Machine-learning estimates, not calculations

{"compound": "zinc-blende ZnSe", "space_group": "F-43m", "system": "Hf on Zn's site next to interstitial Na", "method": "ML-HSE06 hybrid DFT", "binding energy of the complex (Hf_{Zn}⁰ + Naᵢ⁺¹ ⇌ (Hf_{Zn}-Naᵢ)⁺¹, positive means attraction) [eV]": 0.22}
{"compound": "GaN", "system": "Cl_{N}–Zr_{Ga}", "method": "surrogate HSE06 hybrid DFT", "binding energy of the complex (Cl_{N}⁰ + Zr_{Ga}⁺¹ ⇌ (Cl_{N}-Zr_{Ga})⁺¹, positive means attraction) [eV]": 0.24}
{"compound": "rhombohedral LaAlO3", "space_group": "R-3c", "system": "C on La's site next to Mg on Al's site", "method": "surrogate HSE06 hybrid DFT", "binding energy of the complex (C_{La}⁻¹ + Mg_{Al}⁻¹ ⇌ (C_{La}-Mg_{Al})⁻², positive means attraction) [eV]": 0.38}
{"compound": "Si", "system": "Coᵢ–Liᵢ", "method": "ML-HSE06 hybrid DFT", "binding energy of the complex (Coᵢ⁰ + Liᵢ⁺¹ ⇌ (Coᵢ-Liᵢ)⁺¹, positive means attraction) [eV]": 0.13}
{"compound": "ZrSiO₄", "space_group": "I4₁/amd, #141", "system": "Y_{Zr}–Zn_{Si}", "method": "ML-estimated HSE06 hybrid DFT", "binding energy of the complex (Y_{Zr}⁰ + Zn_{Si}⁺¹ ⇌ (Y_{Zr}-Zn_{Si})⁺¹, positive means attraction) [eV]": 0.52}
{"compound": "4H-SiC", "space_group": "P63mc", "system": "Ag on C's site next to In on Si's site", "method": "ML-predicted HSE06 hybrid DFT", "binding energy of the complex (Ag_{C}⁻¹ + In_{Si}⁻¹ ⇌ (Ag_{C}-In_{Si})⁻², positive means attraction) [eV]": 0.09}
{"compound": "ZrHfO₄", "space_group": "Pc, #7", "system": "Feᵢ–Naᵢ, ordered alloy phase", "method": "surrogate HSE06 hybrid DFT", "binding energy of the complex (Feᵢ⁻² + Naᵢ⁺¹ ⇌ (Feᵢ-Naᵢ)⁻¹, positive means attraction) [eV]": 0.67}
{"compound": "ZnTe", "space_group": "F-43m", "system": "Ge on Zn's site next to La on Zn's site", "method": "ML-HSE06 hybrid DFT", "binding energy of the complex (Ge_{Zn}⁺² + La_{Zn}⁺¹ ⇌ (Ge_{Zn}-La_{Zn})⁺³, positive means attraction) [eV]": -0.42}
{"compound": "corundum (Al₂O₃)", "system": "Be_{Al}–C_{Al}", "method": "ML-HSE06 hybrid DFT", "binding energy of the complex (Be_{Al}⁰ + C_{Al}⁺¹ ⇌ (Be_{Al}-C_{Al})⁺¹, positive means attraction) [eV]": 1.12}
{"compound": "fluorite CaF₂", "system": "As_{F}–Oᵢ", "method": "estimated HSE06 hybrid DFT", "binding energy of the complex (E_F = E_v + E_g/2, positive means attraction) [eV]": 2.48}
{"compound": "cubic Sc₂O₃", "system": "Ta_{Sc}–Cuᵢ", "method": "ML-HSE06 hybrid DFT", "binding energy of the complex (Ta_{Sc}⁰ + Cuᵢ⁻¹ ⇌ (Ta_{Sc}-Cuᵢ)⁻¹, positive means attraction) [eV]": 0.91}
{"compound": "cuprite Cu₂O", "system": "C_{Cu}–Zr_{Cu}", "method": "ML-predicted HSE06 hybrid DFT", "binding energy of the complex (neutral pair from neutral constituents, positive means attraction) [eV]": 1.34}
{"compound": "2H-MoS₂", "system": "Se_{S}–Y_{Mo}", "method": "ML-predicted HSE06 hybrid DFT", "binding energy of the complex (Se_{S}⁰ + Y_{Mo}⁻² ⇌ (Se_{S}-Y_{Mo})⁻², positive means attraction) [eV]": -0.03}
{"compound": "beta-Si₃N₄", "system": "Ga_{Si}–Feᵢ", "method": "estimated HSE06 hybrid DFT", "binding energy of the complex (neutral pair from neutral constituents, positive means attraction) [eV]": 3.48}
{"compound": "ZnO", "system": "Ba_{Zn}–Cu_{Zn}", "method": "ML-predicted HSE06 hybrid DFT", "binding energy of the complex (Ba_{Zn}⁰ + Cu_{Zn}⁺¹ ⇌ (Ba_{Zn}-Cu_{Zn})⁺¹, positive means attraction) [eV]": 0.23}
{"compound": "AlN", "system": "Se_{N}–Clᵢ", "method": "ML-estimated HSE06 hybrid DFT", "binding energy of the complex (Se_{N}⁺¹ + Clᵢ⁰ ⇌ (Se_{N}-Clᵢ)⁺¹, positive means attraction) [eV]": 0.18}
{"compound": "beta-Ga2O3", "space_group": "C2/m", "system": "vacancy of O next to interstitial Be", "method": "ML-HSE06 hybrid DFT", "binding energy of the complex (n-type limit, E_F = E_c, positive means attraction) [eV]": 0.51}
{"compound": "anatase (TiO₂)", "system": "Al_{Ti}–Liᵢ", "method": "ML-estimated HSE06 hybrid DFT", "binding energy of the complex (n-type limit, E_F = E_c, positive means attraction) [eV]": 0.28}
{"compound": "tetragonal SrTiO3", "space_group": "I4/mcm", "system": "Mn on Ti's site next to S on O's site", "method": "estimated HSE06 hybrid DFT", "binding energy of the complex (Mn_{Ti}⁺¹ + S_{O}⁺⁶ ⇌ (Mn_{Ti}-S_{O})⁺⁷, positive means attraction) [eV]": 0.27}
{"compound": "bixbyite In2O3", "space_group": "Ia-3", "system": "Ca on In's site next to F on O's site", "method": "ML-estimated HSE06 hybrid DFT", "binding energy of the complex (Fermi level at the host's own trapped hole's level, positive means attraction) [eV]": 0.21}
{"compound": "quartz (SiO₂)", "space_group": "P3₂21, #154", "system": "As_{O}–C_{O}", "method": "ML-estimated HSE06 hybrid DFT", "binding energy of the complex (As_{O}⁺¹ + C_{O}⁺¹ ⇌ (As_{O}-C_{O})⁺², positive means attraction) [eV]": 3.62}
{"compound": "hexagonal GeO₂", "system": "Sn_{Ge}–Ti_{Ge}", "method": "ML-estimated HSE06 hybrid DFT", "binding energy of the complex (n-type limit, E_F = E_c, positive means attraction) [eV]": -0.02}
{"compound": "monoclinic ZrO₂", "system": "La_{Zr}–P_{Zr}", "method": "estimated HSE06 hybrid DFT", "binding energy of the complex (Fermi level at the host's own trapped hole's level, positive means attraction) [eV]": 0.5}
{"compound": "diamond-cubic Ge", "space_group": "Fd-3m", "system": "Cu on Ge's site next to Y on Ge's site", "method": "ML-HSE06 hybrid DFT", "binding energy of the complex (neutral pair from neutral constituents, positive means attraction) [eV]": 0.96}
{"compound": "diamond (C)", "system": "Si_{C}–Fᵢ", "method": "ML-estimated HSE06 hybrid DFT", "binding energy of the complex (p-type limit, E_F = E_v, positive means attraction) [eV]": 0.55}
{"compound": "MgO", "system": "K_{Mg}–S_{O}", "method": "estimated HSE06 hybrid DFT", "binding energy of the complex (K_{Mg}⁺¹ + S_{O}⁺² ⇌ (K_{Mg}-S_{O})⁺³, positive means attraction) [eV]": 2.63}
{"compound": "CuAu-type GaInAs₂", "system": "Ge_{In}–Mg_{In}, ordered alloy phase", "method": "ML-predicted HSE06 hybrid DFT", "binding energy of the complex (Ge_{In}⁺¹ + Mg_{In}⁻¹ ⇌ (Ge_{In}-Mg_{In})⁰, positive means attraction) [eV]": 0.25}
{"compound": "zinc-blende GaAs", "space_group": "F-43m", "system": "Ti on Ga's site next to interstitial Na", "method": "surrogate HSE06 hybrid DFT", "binding energy of the complex (Ti_{Ga}⁰ + Naᵢ⁺¹ ⇌ (Ti_{Ga}-Naᵢ)⁺¹, positive means attraction) [eV]": 0.08}
{"compound": "zinc-blende GaSb", "space_group": "F-43m", "system": "S on Sb's site next to interstitial Co", "method": "ML-predicted HSE06 hybrid DFT", "binding energy of the complex (neutral pair from neutral constituents, positive means attraction) [eV]": 0.61}
{"compound": "m-HfO₂", "system": "Br_{O}–W_{Hf}", "method": "ML-HSE06 hybrid DFT", "binding energy of the complex (Br_{O}⁺³ + W_{Hf}⁺² ⇌ (Br_{O}-W_{Hf})⁺⁵, positive means attraction) [eV]": -1.17}
{"compound": "2H-WSe₂", "space_group": "P6₃/mmc, #194", "system": "S_{Se}–Ti_{W}", "method": "ML-HSE06 hybrid DFT", "binding energy of the complex (S_{Se}⁰ + Ti_{W}⁰ ⇌ (S_{Se}-Ti_{W})⁰, positive means attraction) [eV]": 0.16}
{"compound": "cubic Y2O3", "space_group": "Ia-3", "system": "Cu on Y's site next to La on Y's site", "method": "ML-estimated HSE06 hybrid DFT", "binding energy of the complex (Cu_{Y}⁻² + La_{Y}⁰ ⇌ (Cu_{Y}-La_{Y})⁻², positive means attraction) [eV]": 0.3}